# Surrogate-model predictions for materials that may not exist (not simulated directly)

compound & space group & theory & imaginary part of the interband dielectric function at 0.75 eV \\
\hline
AlZnBa$_{6}$ & I$\bar{4}$3m & ML-DFT-r2SCAN & 36.9 \\
Zn$_{6}$Ir$_{3}$Ag$_{2}$ & C2/m & ML-DFT-r2SCAN & 45.0 \\